# Predictions of a model fitted to DFT for real and hypothetical materials (not calculations)

[ML-r2SCAN+rVV10] amorphous Hf43Zr26Al22Si9 oxynitride with 28% N (remark: a learned potential made the glass): formation energy = -2.94 eV/atom
[ML-r2SCAN+rVV10] amorphous Si47In27Zn26 oxide (remark: a learned potential made the glass): formation energy = -2.35 eV/atom
[ML-r2SCAN+rVV10] amorphous Y81Ca19 oxide (remark: a learned potential made the glass): formation energy = -3.66 eV/atom
[ML-r2SCAN+rVV10] Mn0.27Si0.52O0.07H0.14 glass (density 2.474 g/cm³) (remark: a learned potential made the glass): formation energy = -0.16 eV/atom
[ML-r2SCAN+rVV10] Sn0.74Mg0.18Zn0.08O1.74 glass (remark: a learned potential made the glass): formation energy = -1.91 eV/atom
[ML-DFT-r2SCAN] non-crystalline W0.7B0.1P0.14C0.06 (remark: a learned potential made the glass): formation energy = 0.15 eV/atom
[ML-r2SCAN+rVV10] Mg0.82Si0.18O1.18 glass (remark: a learned potential made the glass): formation energy = -2.95 eV/atom
[ML-r2SCAN+rVV10] Si0.37As0.18Te0.45 glass (remark: a learned potential made the glass): formation energy = 0.05 eV/atom